Estimates, from a fitted model

For each compound: ML-estimated index of refraction; ML-estimated high-frequency dielectric constant; ML-estimated thermal conductivity [W/(m K)]; ML-estimated volume modulus [GPa]
CaGaF5 (P21/c) is 1.40 2.0 3.07 57
Sr2Mn(TlO3)2 is 2.48 5.7 1.60 113
Ca₂Na₂S₃O₁₂ is 1.54 2.5 1.84 47.1
NaAuC2N2 is 1.75 3.3 2.02 18.1
In₁.₆Al₀.₄TeSe₄ is 3.14 9 0.63 23.9
Na2Mg2Se3O12 is 1.62 2.7 2.60 52
(PH4)2Ca2(TeO4)3 (P213) is 1.79 3.3 1.06 36.9
Eu₂Na₂B₂Se₇ is 2.34 6.3 1.30 30.7
Ca₂Rb₃I₇Br₆ is 1.90 3.6 0.424 11.5
WLu₆O₁₂ is 2.06 4.1 2.53 162
Mn₀.₈Ni₀.₂HfF₆ is 1.41 2.0 2.16 52
Sr2Sb3I11F20 is 1.82 3.2 0.79 14.4
La2SnSe5 is 3.26 11 0.91 66
K2NbHO4 is 1.66 2.8 1.30 32.6
Zn2SO5 is 1.68 2.9 2.44 60
Cr₃Mg₂Li₂O₁₂ is 1.94 3.6 3.24 51